These calculated values have been blurred a little, so none is exact

| Crystal | Space group | System | Theory | Remark | Result |
|---|---|---|---|---|---|
| wurtzite AlN | P63mc | O on N's site next to interstitial N | approximate HSE06 hybrid DFT | O_N–N_i(+3) is lower with its parts further apart; the host may rearrange around O_N–N_i(+3); O_N–N_i(+2) is lower with its parts further apart; the host may rearrange around O_N–N_i(+2) | transition level above valence band (+3/+2) 0.29 eV |
| α-quartz SiO2 | P3221 | Ga on Si's site next to P on Si's site | approximate HSE06 hybrid DFT | the host may rearrange around Ga_Si–P_Si(-2) | binding energy (positive if they attract) (Ga_Si(-1) + P_Si(-1) → Ga_Si–P_Si(-2)) 0.01 eV |
| A-type La2O3 | - | (Zr_La + Hf_La) complex | approximate HSE06 hybrid DFT | - | transition level above valence band (+2/0) 4.62 eV |
| α-Al2O3 | R-3c | interstitial H next to interstitial O | approximate HSE06 hybrid DFT | - | binding energy (positive if they attract) (H_i(+1) + O_i(+1) → H_i–O_i(+2)) -0.25 eV |